Surrogate-model predictions for known or invented materials

ML-r²SCAN run on V₅Ni (space group Cmmm, No. 65) finished: bulk modulus −V(∂P/∂V) = 188 GPa
ML-r2SCAN+rVV10 run on RbLuGe4Ir3Se7 (space group C2/m) finished: bulk modulus −V(∂P/∂V) = 57 GPa
ML-r2SCAN+rVV10 run on Bi3Te2Se (space group P-3m1) finished: bulk modulus −V(∂P/∂V) = 30 GPa
ML-r²SCAN run on In4RuGa3 (space group C2) finished: bulk modulus −V(∂P/∂V) = 68 GPa
ML-r²SCAN run on Ba₈SeSN₄ (space group Cmcm, No. 63) finished: bulk modulus −V(∂P/∂V) = 41 GPa
ML-r²SCAN run on Ta₄NiSn₃ (space group I4/mmm, No. 139) finished: bulk modulus −V(∂P/∂V) = 153 GPa
ML-r²SCAN run on Ho2InPd2 (space group P4/mbm) finished: bulk modulus −V(∂P/∂V) = 96 GPa
ML-r²SCAN run on La₅In₃O (space group I4/mcm, No. 140) finished: bulk modulus −V(∂P/∂V) = 48 GPa
ML-r²SCAN run on La₂Si₇ (space group Cmmm, No. 65) finished: bulk modulus −V(∂P/∂V) = 84 GPa
ML-r2SCAN+U run on GaSb₃(AsO₄)₆ (space group R3, No. 146) finished: bulk modulus −V(∂P/∂V) = 61 GPa
ML-r²SCAN run on Y₄As₃Se (space group Cmmm, No. 65) finished: bulk modulus −V(∂P/∂V) = 82 GPa
ML-r²SCAN run on V₃PtC₂ (space group P6₃/mmc, No. 194) finished: bulk modulus −V(∂P/∂V) = 264 GPa